Machine-learned estimates follow: all values approximate what the named method would give, and none is a calculation or measurement. Some random noise has been added.

In ML-estimated HSE06, the association energy (energy cost of separating the pair) for neutral pair from neutral constituents associated with S on As's site next to interstitial Cr in zinc-blende AlAs (F-43m) is 0.2 eV.
The table lists the ML-estimated HSE06 pair binding energy (energy released on pairing) for neutral defects for the vacancy–C complex (VO–CTi) in anatase titanium dioxide as 1.37 eV.
The binding energy (positive if they attract) (between neutral defects) for a F dopant on a Te site paired with an As dopant on a Te site (F_Te–As_Te) in CdTe (cadmium(II) telluride), according to ML-estimated HSE06, is about 1.41 eV.
ML-estimated HSE06 binding energy of the complex (neutral pair from neutral constituents, isolated defects minus complex) for a defect pair of Fe in an interstitial position and a Nb dopant on a Zr site (Fe_i–Nb_Zr) in monoclinic ZrO2 (P21/c): 0.98 eV.
